# Values estimated by a neural network for real and hypothetical materials (not calculations)

According to ML-r2SCAN+rVV10, RbYCdTe$_{3}$ [No. 63] has an electron effective mass m* of 0.61 m₀.
According to ML-r2SCAN meta-GGA, Sr$_{3}$Zr$_{3}$WN$_{8}$ [No. 166] has an electron effective mass m* of 0.38 m₀.